Neural-network predictions (not first-principles results)

According to ML-r2SCAN, CsHg$_{2}$AlSe$_{4}$ (space group P3$_{1}$21) has an estimated band gap with spin-orbit coupling of 1.75 eV. At the ML-r2SCAN+SOC level, LiNH2 (space group C222) shows a conduction spin splitting of 0.0 meV. At the ML-r2SCAN+SOC level, SrB$_{2}$O$_{4}$ (space group Cc) shows a r2SCAN gap with the coupling of 5.93 eV. At the ML-r2SCAN+rVV10 level, MnGa$_{4}$Sn$_{2}$BiPd$_{2}$ (space group I4/mmm) shows a cohesive energy with spin-orbit coupling of 3.40 eV/atom. At the ML-r2SCAN level, CdGa$_{2}$SiN$_{4}$ (space group I-42m) (calculated at 300 K) shows a lattice thermal conductivity in 100 nm grains of 14.2 W/(m K). At the ML-r2SCAN shifted to the HSE06 gap level, CaLa$_{2}$PtO$_{5}$ (space group P4/mbm) shows a refractive index at long wavelengths of 2.20. According to ML-r2SCAN+rVV10, Ba$_{4}$Sc$_{4}$Se$_{11}$ (space group Pnnm) has a hole mass (along c) of 1.24 m_e. According to ML-r2SCAN, La$_{5}$Ca$_{4}$Al (space group P4/mmm) has a wavelength (dip in reflectance) of 489 nm. At the ML-r2SCAN level, LaAu4ZnPd2 (space group R-3m) shows a states at Fermi level with spin-orbit coupling of 0.366 per eV per atom. At the ML-r2SCAN level, Rb2Ga4Te7 (space group P-31m) shows an electron mass (in the ab plane) of 0.254 m_e. According to ML-r2SCAN, BiNbO4 (space group C2/c) has a highest longitudinal phonon frequency at gamma of 824 cm-1. At the ML-r2SCAN level, KCa2Be4Ni15P7 (space group Amm2) shows a volume of 12.6 Å³/atom.